Surrogate-model predictions

ML-r²SCAN+rVV10 gives I4/mcm Ir3Si(110) on C2/m TaTe2(20-1) an ideal work of separation (W_sep) of 1.8 J/m2. ML-r²SCAN+rVV10 predicts that a film of orthorhombic Hf₃AlN (001) on tetragonal pentaniobium trisilicide (101) has an ideal work of separation (W_sep) of 4 J/m2.